However they are worded, all statements below give machine-learned estimates of the named method's results, not calculations or measurements. Some random noise has been added.

Note that the ML-estimated HSE06 pair binding energy (energy of the isolated neutral defects minus that of the neutral pair) for one Co atom in place of a host Sr atom with In substituting for Sr as its nearest neighbour in tetragonal SrTiO3 is about 0.59 eV.
The ML-estimated HSE06 result for the defect-pair binding energy of HfO2 (P21/c) with a single F interstitial sitting right next to an interstitial Ni atom (remark: all defects neutral) is about 3.93 eV.
Applied to Zn at a site normally held by Si and an extra B atom between lattice sites side by side in Si3N4 (remark: all defects neutral), ML-estimated HSE06 gives the defect-defect binding energy as about 7.6 eV.
For a vacancy left by a missing Al atom and one Ga atom in place of a host Al atom in adjacent positions in the rhombohedral LaAlO3 lattice (remark: all defects neutral), the ML-estimated HSE06 defect-defect binding energy is 0.0 eV.
Density functional theory with ML-estimated HSE06 puts the pairing energy (isolated neutral defects minus neutral pair, positive if bound) for a single In atom replacing Mo next to one Cr atom adsorbed on the sheet in monolayer MoSe2 at about 2.4 eV.
Q: What is the ML-estimated HSE06 association energy (energy released on pairing, with all species neutral) for the nearest-neighbour pair of one P atom in place of a host O atom and one F atom in an interstitial position in Ga2O3? A: 1.8 eV.
Checked the ML-estimated HSE06 binding energy (cost of moving the two defects far apart, all species neutral) for Ca at a site normally held by Hf and Cr occupying one Hf site on neighbouring sites in monoclinic HfO2 and got 1.5 eV.
Property: binding energy (separated minus paired, all defects neutral); system: the nearest-neighbour pair of interstitial O and the As_C substitutional defect in 3C-SiC; ML-estimated HSE06 value: 1.3 eV.
Our ML-estimated HSE06 estimate of the pair binding energy (neutral charge states, negative if unbound) for ZrSiO4 (I41/amd) with Ag at a site normally held by Zr sitting right next to Cu occupying one Zr site is 0.82 eV.
For the nearest-neighbour pair of the Nb interstitial and Be on the W sublattice in WS2 (P63/mmc) (remark: all defects neutral), we find the ML-estimated HSE06 pair binding energy to be 5.4 eV.
The entry for the Y-on-Sr substitution next to a single Cd atom replacing Ti in SrTiO3 records the ML-estimated HSE06 pair binding energy (energy of the isolated neutral defects minus that of the neutral pair) as 3.4 eV.
The ML-estimated HSE06 data give the pair dissociation energy (energy needed to split the neutral pair into isolated neutral defects) for a defect pair in bulk 2H-WSe2 with one Cu atom in an interstitial position next to the Al_i defect as 0.90 eV.
